Estimates, from a fitted model

Columns: ML-estimated energy gap [electronvolts]; ML-estimated H_V [HV]; ML-estimated formation enthalpy [eV/atom]; ML-estimated Debye θ [kelvin]; ML-estimated melting point [K]
In0.9Ga0.1Sb | 0.24 280 -0.15 210 800
YbHfO3 | 2.04 1300 -3.71 423 2700
S15 Si8 Sn4 | 2.22 180 -0.64 236 920
Ag2 In2 S3 Te1 | 1.60 150 -0.47 187 1200
Dy2Si1.6Ge0.4O7 | 6.30 1000 -3.46 499 1900
Cu2Se0.85Te0.15 | 1.10 120 -0.19 190 1300
Ag0.8Li1.2CdSiS4 | 3.11 230 -0.90 276 1200
Nb2Tl3CuSe8.4S3.6 | 1.01 140 -0.51 169 860